Estimated by a model fitted to DFT

compound; space group; case; functional; remark; result
polar orthorhombic HfO2; Pca21; P at a Hf site paired with Zr in place of one Hf atom; ML-HSE06; -; binding energy with pair and constituents neutral 0.06 eV
4H-SiC; -; Co_Si-F_i pair; ML-estimated HSE06; -; binding energy with pair and constituents neutral 2.22 eV
α-quartz SiO2; -; Mg_Si-Na_i pair; ML-estimated HSE06; shallow levels aren't counted; +1/0 ionization level above the VBM 1.46 eV
diamond cubic Si; -; K_i interstitial beside Pd in place of one Si atom; ML-HSE06; shallow levels aren't counted; ε(0/-1) measured down from the conduction band edge 0.15 eV
wurtzite GaN; -; substitutional Ca on the Ga sublattice paired with a Mn interstitial; surrogate HSE06; -; binding energy (positive if they attract) (Fermi level at the valence band's top) 1.58 eV